Compound & Space group & Case & Functional & Remark & Result \\
\hline
Al1 Mg1 S7 Y3 & #173 & - & ML-r2SCAN meta-GGA & - & electronic permittivity 5.97 \\
MoTe2 & P-6m2 & Ru on Mo's site & ML-HSE06 hybrid DFT & further charges may be stable & transition level above valence band (0/-1) 0.75 eV \\
Si2N2O (110) covered by PdCoO2 (01-12) & - & - & ML-r2SCAN+rVV10 & this method failed a lab check & work of separation 1.77 J/m² \\
Nb3Pt/Si (001) interface & - & - & ML-r2SCAN with HSE06 band edges & this method failed a lab check & electron barrier 0.41 eV \\
AgLaOS (001) covered by Ta2C (0001) & - & - & ML-r2SCAN+rVV10 & this method failed a lab check & work of separation 2.59 J/m² \\
C13H14O4 & P-1 & - & ML-r2SCAN meta-GGA & - & mean electron effective mass 7.5 m_e \\
Ge2 La3 Zn4 & #12 & - & ML-r2SCAN meta-GGA & - & plasma frequency 2.46 eV \\
tetragonal YSi2 (001) covered by Zr2Si (001), lattice match 2 & - & - & ML-r2SCAN+rVV10 & this method failed a lab check & work of separation 3.71 J/m² \\
Ca2In2S5 & P-3m1 & (0001) surface, from the bulk band edges & ML-HSE06 hybrid DFT & - & ionization energy 6.08 eV \\
V3S (100) covered by ZnSnP2 (110), lattice match 2 & - & - & ML-r2SCAN+rVV10 & this method failed a lab check & work of separation 2.34 J/m² \\
LaMn & Pm-3m & (111) surface & ML-r2SCAN meta-GGA & - & work function 2.76 eV \\
zinc blende Sn0.5Si0.5 & - & Zn-for-Sn substitution (ZnSn), at the chemical potential limit most favorable to the defect & ML-r2SCAN with HSE06 band edges & further charges may be stable & formation energy with Fermi level in mid gap 0.71 eV \\
In & Fm-3m & dilute Cr solute & ML-r2SCAN meta-GGA & - & heat of solution from its element 0.77 eV \\
CaZnO2 & Pna21 & N on O's site & ML-r2SCAN with HSE06 band edges & further charges may be stable & transition level above valence band (0/-1) 2.23 eV \\
amorphous Sb18Te40Se42 & - & - & ML-r2SCAN+D3 & a learned potential made the glass & formation energy -0.01 eV/atom \\
Eu2 O7 Si2 & #12 & Eu/Si site exchange, charge: 0 & ML-r2SCAN meta-GGA & - & energy to exchange two nearby atoms 4.14 eV \\
N1 P2 Ru2 Sr2 & #12 & - & ML-r2SCAN+D4 & - & formation energy -0.93 eV/atom \\
(0001)-oriented Ca1 Se2 Tl2 surface & #166 & - & ML-r2SCAN+rVV10 & - & ionization energy 3.96 eV \\
amorphous Ga9Ge7As20Te64 & - & - & ML-r2SCAN meta-GGA & a learned potential made the glass & static dielectric constant 24.0 \\
Al6 La5 Nd1 O18 & #2 & neutral vacancy on the O sublattice (VO), oxygen chemical potential at its upper limit & ML-r2SCAN+U & - & formation energy 6.73 eV \\
O4 Rb2 W1 & #12 & N-for-O substitution (NO), at the chemical potential limit most favorable to the defect & ML-r2SCAN with HSE06 band edges & further charges may be stable & formation energy with Fermi level in mid gap 2.26 eV \\
Bi1 Li2 Sc1 Se4 & #10 & - & ML-r2SCAN meta-GGA & - & hole mass 0.46 m_e \\
monolayer WS2 on Cd(0001) & - & - & ML-r2SCAN+rVV10 & - & unrelaxed work of separation 0.44 J/m² \\
O4 V1 Zr2 & #12 & - & ML-r2SCAN+U and HSE06 & - & electronic permittivity 6.57 \\